These calculated values have been blurred a little, so none is exact

According to approximate HSE, In on Ga's site next to Si on Ga's site in beta-Ga2O3 (space group C2/m) has a binding energy (In_{Ga}^{0} + Si_{Ga}^{+1} ⇌ (In_{Ga}–Si_{Ga})^{+1}, positive means attraction) of -0.07 eV.
At the approximate HSE level, In on Ga's site next to Zn on Ga's site in wurtzite GaN (space group P63mc) shows a charge-state transition level (0/-1) under the CBM of 2.71 eV.